C<sub>7</sub>H<sub>4</sub>O<sub>3</sub>Se [#14]; ML-r2SCAN+rVV10; E<sub>CB2</sub> − E<sub>CB1</sub> 0.0 eV